Estimates for ideal, clean interfaces

## hexagonal Mo2GaC(10-10)/cubic NaI(100)
ML-estimated r²SCAN+rVV10 results
remark: this method failed a lab check: work of separation
work of separation: 0.4 J m-2

## hexagonal WN(10-10)/cubic LaPd3(100)
ML-estimated r²SCAN+rVV10 results
work of separation: 2.6 J m-2

## hexagonal Tc(10-10)/monoclinic Ba2ZnO3(001)
ML-estimated r²SCAN+rVV10 results
remark: this method failed a lab check: work of separation
work of separation: 1.4 J m-2

## trigonal La2O2S(01-11)/orthorhombic AlInN2(100) [wurtzite (11-20)]
ML-estimated r²SCAN+rVV10 results
work of separation: 1.5 J m-2